Estimated by a model fitted to DFT

Crystal	Symmetry	System	Method	Remark	Result
zinc-blende SiGe	-	bismuth on the silicon site neighboring vanadium in an interstitial position, ordered alloy	ML-estimated HSE06	-	association energy for neutral defects (positive means attraction) 0.68 eV
bixbyite indium sesquioxide	Ia-3, No. 206	gallium–lanthanum complex (Ga_In–La_In)	estimated HSE06	shallow levels aren't counted	donor level (0/+1) above E_v 0.6 eV